formula & space group & functional & estimated onset above band gap [eV] \\
\hline
SrMg$_3$(CO$_3$)$_4$ & #155 & ML-r2SCAN shifted to the HSE06 gap & 0.33 \\
Y$_6$CrB$_2$S$_{14}$ & #1 & ML-r2SCAN shifted to the HSE06 gap & 0.08 \\
Pb2InTaO6 & Fm-3m & ML-r2SCAN shifted to the HSE06 gap with spin–orbit coupling & 0.10 \\
MnTcBr$_6$ & #163 & ML-r2SCAN+U+rVV10 shifted to the HSE06 gap & 0.06 \\